According to ML-r2SCAN+rVV10, Y (0001) bonded to MgGa2O4 (001) (remark: this method failed a lab check) has a W_ad (capped at 2γ_metal) of 2.03 J/m^2.